A fitted model's guesses:

Formula, Symmetry, Case, Functional, Remark, Transition level above valence band (+1/0) [eV]
Hf5O9S, P21212, interstitial O, ML-DD-RSH-CAM, further charges may be stable, 0.8
Ba3TiS5, I4/mcm, Nb on Ti's site, ML-r2SCAN+rVV10 with HSE06 band edges, further charges may be stable, 1.6
Sn3GeO8, P2, missing tin atom (v_{Sn}), ML-DD-RSH-CAM, further charges may be stable, 2.3
AgCuHgSiSe4, I-4, phosphorus-for-silicon substitution (P_{Si}), ML-HSE06, further charges may be stable, 0.8
LiTaO3, R3c, chlorine-for-oxygen substitution (Cl_{O}), ML-HSE06, further charges may be stable, 5.0
Mg2TeO4, R-3m, O vacancy, ML-r2SCAN with HSE06 band edges, further charges may be stable, 1.6
InVO4, I41/amd, interstitial O, ML-HSE06, further charges may be stable, 1.2
CuAl5Se8, F-43m, titanium-for-aluminum substitution (Ti_{Al}), ML-HSE06, further charges may be stable, 0.4
Ba7La14Cd7Sn3O40, P2, missing lanthanum atom (v_{La}), ML-HSE06, further charges may be stable, 0.4
Hg2HfO4, Fddd, interstitial hafnium (Hf_{i}), ML-HSE06, further charges may be stable, 2.7
InBiS3, Cmc2_1, tin-for-bismuth substitution (Sn_{Bi}), ML-r2SCAN+rVV10 with HSE06 band edges, further charges may be stable, 1.1
CdAl2O4, Pnma, In on Cd's site, ML-HSE06, further charges may be stable, 4.0
ZnSe, P6_3mc, interstitial zinc (Zn_{i}), ML-r2SCAN+rVV10 with HSE06 band edges, further charges may be stable, 1.8
LaV3O9, P2_1/m, chlorine-for-oxygen substitution (Cl_{O}), ML-HSE06, further charges may be stable, 2.3
C7H8O3S, C222, aluminum-for-hydrogen substitution (Al_{H}), ML-HSE06, further charges may be stable, 1.5
velikite (Cu2HgSnS4), -, tin antisite on the copper site (Sn_{Cu}), ML-r2SCAN with HSE06 band edges, further charges may be stable, 0.7
Zr3TiO8, P-1, interstitial H, ML-HSE06, further charges may be stable, 3.7
Ba2SrWO6, C2/m, gold-for-barium substitution (Au_{Ba}), ML-r2SCAN with HSE06 band edges, further charges may be stable, 1.7
Cu2AgSnP7, P2_1/m, missing silver atom (v_{Ag}), ML-r2SCAN with HSE06 band edges, further charges may be stable, 0.0
Cs4MgIn2As4, Pccm, As on Cs's site, ML-r2SCAN+rVV10 with HSE06 band edges, further charges may be stable, 0.3
KNaAgP, P2_1/m, interstitial sodium (Na_{i}), ML-HSE06, further charges may be stable, 1.5
B4C, R-3m, aluminum-for-carbon substitution (Al_{C}), ML-DD-RSH-CAM, further charges may be stable, 1.1
C6H4InNO3, P2_1/c, missing hydrogen atom (v_{H}), ML-HSE06, further charges may be stable, 2.5
CaTm2S4, Pnma, neodymium-for-calcium substitution (Nd_{Ca}), ML-r2SCAN+rVV10 with HSE06 band edges, further charges may be stable; 4f levels left out, 2.5